| crystal | space group | theory | rms electron group velocity at E_F [×10⁵ m/s] |
|---|---|---|---|
| BaCa₂La₆In₆Si₇ | Immm, #71 | ML-r²SCAN | 3.19 |